compound  space group  case  functional  result
Cs2NiAs2  Cmcm, no. 63  (010) surface plane, from the bulk band edges  ML-HSE06  valence band maximum below the vacuum level 2.01 eV
Ca4ScIn2Sn3Bi11  F222  -  ML-r²SCAN+rVV10  E_f -0.40 eV/atom